{"compound": "amorphous Al oxynitride with 37% N", "method": "ML-r²SCAN+rVV10", "remark": "a learned potential made the glass", "formation energy E_f [eV/atom]": -2.5}
{"compound": "monoclinic F8Ga3Tl", "space_group": "P2/m", "method": "ML-HSE06", "estimated energy band gap [eV]": 5.0}
{"compound": "Sb4Te3S3", "space_group": "R3m", "method": "ML-optB86b-vdW", "estimated energy band gap [eV]": 0.2}
{"compound": "cubic Ac3CSn", "space_group": "Pm-3m", "system": "(100) facet", "method": "ML-r2SCAN", "surface formation energy [J m⁻²]": 0.6}
{"compound": "amorphous SiO2/HfO2 with an oxide layer of 50% Ge and 50% Sr", "method": "ML-r2SCAN", "remark": "a learned potential made the glass; this method failed a lab check; the HfO2 is largely crystalline", "ΔVth [V]": -0.63}
{"compound": "trigonal In9V4Zn2", "space_group": "P-3c1", "method": "ML-r²SCAN+rVV10", "K0 [GPa]": 78}
{"compound": "In0.125Al0.6875Ga0.1875As/MgS interface on GaAs(110)", "method": "ML-HSE06+SOC", "remark": "this method failed a lab check", "ΔEc (MgS relative to In0.125Al0.6875Ga0.1875As) [eV]": 0.2}
{"compound": "PbTa/a-SiO2 stack", "method": "ML-r2SCAN", "remark": "a learned potential made the glass; this method failed a lab check", "EWF [eV]": 4.1}
{"compound": "rhombohedral Fe6O12U", "space_group": "R-3", "method": "ML-HSE06", "electronic part of the relative permittivity (εel)": 5.7}
{"compound": "orthorhombic Al4Mg4Sr3", "space_group": "Immm", "method": "ML-r2SCAN", "plasma frequency [eV]": 3.5}
{"compound": "Rb2Mn2C12O12·2H2O", "space_group": "P21/c", "method": "ML-HSE06", "estimated energy band gap [eV]": 3.5}
{"compound": "Nb0.63Al0.29Ti0.08O2.17 glass", "method": "ML-r²SCAN+rVV10", "remark": "a learned potential made the glass", "density [g/cc]": 4.1}
{"compound": "tetragonal Cd8Ge4P16Sn3Zr", "space_group": "I-4", "system": "(100) facet, from the bulk band edges", "method": "ML-HSE06", "ionization energy [eV]": 5.6}
{"compound": "AlP/In0.125Al0.875As0.25P0.75 on Al0.375Ga0.625P(001)", "method": "ML-HSE06+SOC", "remark": "this method failed a lab check", "ΔEc (In0.125Al0.875As0.25P0.75 relative to AlP) [eV]": 0.1}
{"compound": "silicon boron yttrium oxynitride glass (B/(Si+B+Y) = 0.22, Y/(Si+B+Y) = 0.2, N/(N+O) = 0.48)", "method": "ML-r2SCAN", "remark": "a learned potential made the glass", "low-frequency dielectric constant": 9}
{"compound": "RuAl(110) on a LaGaO3(010) (orthorhombic perovskite type) substrate", "method": "ML-r²SCAN+rVV10", "remark": "this method failed a lab check", "ideal work of separation [J m⁻²]": 2.4}